These calculated values have been blurred a little, so none is exact.

Here the (2+/+) defect level above the top of the valence band for the boron–scandium complex (BMg–ScMg) in rock salt magnesium oxide is given by approximate DFT-HSE06 as 4.6 eV.
Note on the gallium–indium complex (GaGe–InGe) in diamond-cubic germanium: (0/-) defect level above the top of the valence band with approximate DFT-r2SCAN is about -0.06 eV.
The approximate DFT-HSE06 (-/2-) defect level above the top of the valence band for the carbon–oxygen complex (C_i–O_i) in 4H-silicon carbide (P6_3mc, no. 186) is 2.54 eV.
For the (+/0) defect level above the top of the valence band for the carbon–nitrogen complex (CSi–NC) in 4H-silicon carbide, the approximate DFT-HSE06 value is 1.76 eV.
Method: approximate DFT-HSE06; property: (+/0) defect level above the top of the valence band; structure: the aluminum–lithium complex (AlMg–LiMg) in periclase (magnesium oxide); value: 0.0 eV.
The approximate PBE0 (0/2-) defect level above the top of the valence band for the fluorine–lanthanum complex (FO–LaHf) in m-hafnium oxide is about 6.0 eV.
Note that the approximate DFT-HSE06 (+/0) defect level above the top of the valence band for the lithium–nitrogen complex (LiGa–NO) in monoclinic gallium oxide is 2.8 eV.
In this work, the (5+/3+) defect level above the top of the valence band for the nitrogen–strontium complex (NO–SrHf) in HfO2 (hafnium oxide) (Pca2_1, no. 29) (remark: the host may rearrange around N_O–Sr_Hf(+5); N_O–Sr_Hf(+5) may not be converged; the host may rearrange around N_O–Sr_Hf(+3)) at the approximate DFT-r2SCAN level is about 0.50 eV.
For a system consisting of the chlorine–vacancy complex (ClO–VZr) in m-zirconia (remark: Cl_O–v_Zr(+1) can rearrange into a lower defect; the host may rearrange around Cl_O–v_Zr(+1); Cl_O–v_Zr can rearrange into a lower defect), the approximate DFT-HSE06 (+/-) defect level above the top of the valence band is about 1.79 eV.
[approximate PBE0] The (-/3-) defect level above the top of the valence band for the magnesium–oxygen complex (MgSi–ON) in β-silicon nitride (remark: the host may rearrange around Mg_Si–O_N(-3)) is 5.89 eV.
According to approximate PBE0, the (0/-) defect level above the top of the valence band for the hafnium–lithium complex (HfGa–LiGa) in monoclinic gallium oxide equals about 1.23 eV.
Checked the approximate DFT-HSE06 (+/0) defect level above the top of the valence band for interstitial O next to interstitial O in bixbyite In2O3 (Ia-3) and got 1.36 eV.
Method: approximate DFT-r2SCAN; property: (+/0) defect level above the top of the valence band; structure: lanthanum replacing aluminum (LaAl) in sapphire (alumina); value: about 0.57 eV.
Approximate PBE0 predicts the (4+/3+) defect level above the top of the valence band for the indium–nitrogen complex (InHf–NO) in monoclinic hafnium oxide (P2_1/c, no. 14) to be 0.91 eV.
Property: (0/-) defect level above the top of the valence band; system: F on O's site next to Ti on Hf's site in HfO2 (Pca21); approximate DFT-r2SCAN value: 3.51 eV.
For C on O's site next to F on O's site in monoclinic HfO2 (P21/c) (remark: C_O–F_O(+7) has rearranged away from the named sites; C_O–F_O(+7) may not be converged; C_O–F_O(+5) may not be converged), the approximate DFT-HSE06 (7+/5+) defect level above the top of the valence band is 1.8 eV.
Property: (0/-) defect level above the top of the valence band; system: the phosphorus–silicon complex (PSi–SiN) in beta-silicon nitride (remark: P_Si–Si_N(0) can rearrange into a lower defect; P_Si–Si_N(-1) can rearrange into a lower defect; P_Si–Si_N can rearrange into a lower defect); approximate DFT-HSE06 value: 2.6 eV.
